The room-temperature ML-estimated in-plane lattice constant in LaPdAu (space group P-62m) is 6.6 ångströms.
For Ho6P5 (R-3c): ML-estimated lattice constant a ≈ 6.069 Å
Lu3ZrO (Pm-3m) sample notes — ML-estimated lattice constant a should be 4.77 angstroms.
The ML-estimated lattice constant a of Ba1.66Sr0.34SnO4 (I4/mmm) equals 4.573 Angstrom.
The accepted ML-estimated unit-cell parameter a of YRu4Si (P6/mmm) is 6.79 Å.